# Learned estimates of DFT results for materials that may not exist

* Cu₃Au (111) on an ilmenite-type ZnTiO₃ (101̄4) substrate: ML-r²SCAN+rVV10 with HSE06 band edges electron injection barrier 1.46 eV
* CaZn₂As₂ (101̄1) on top of Ba₂NF (101̄4): ML-r²SCAN+rVV10 with HSE06 band edges barrier height for holes going from CaZn₂As₂ to Ba₂NF 1.12 eV
* InAlAs (In fraction 0.1875)/SiSn (Sn fraction 0.03125) heterostructure, strained to Si₀.₀₃₁₂₅Ge₀.₉₆₈₇₅ (001): ML-HSE06+SOC (remark: this method failed a lab check) barrier height for electrons going from In₀.₁₈₇₅Al₀.₈₁₂₅As to Si₀.₉₆₈₇₅Sn₀.₀₃₁₂₅ -0.71 eV
* Fe₃Se₄V (P4̄), Fe diffusion via vacancies, ion charge: 1, path: the easiest: ML-r²SCAN on a learned potential's paths migration barrier 0.94 eV
* stannic sulfide (SnS₂) (P2₁/c), Co-on-Sn substitution: ML-r²SCAN+rVV10 with HSE06 band edges (remark: further charges may be stable) acceptor ionization energy (-/0) 1.35 eV
* glassy (BaO)₀.₅₉(TiO₂)₀.₄₁: ML-r²SCAN (remark: a learned potential made the glass) static dielectric constant ε_0 15.3
* CsSmSe2 (R-3m), (10-11) surface, from the bulk band edges: ML-r²SCAN+rVV10 (remark: 4f levels left out) ionization energy 4.25 eV
* rhenium (Re) (P6₃/mmc), dilute-limit Rh incorporation: ML-r²SCAN solution energy referenced to the solute's elemental chemical potential -0.47 eV
* Ba₃GaN₃ (101̄0) (P6₃/m), from the bulk band edges: ML-HSE ionization energy 2.61 eV
* B₄Ru₅Sr₂ (115) (Fmmm): ML-r²SCAN WF 3.36 eV
* RbLaS₂ (101̄4)/ThOTe (001) interface: ML-r²SCAN+rVV10 (remark: this method failed a lab check) work of separation 0.34 J/m2
* C₁₂H₁₁ClO₄S (P1̄): ML-r²SCAN+rVV10 hole effective mass m_h* 8.3 mₑ